Machine-learning estimates, not calculations

monoclinic HfO2 in P21/c, As at a Hf site paired with a Hf atom occupying an O site | surrogate HSE06 | association energy for As_Hf(-3) + Hf_O(-1) → As_Hf–Hf_O(-4) 2.86 eV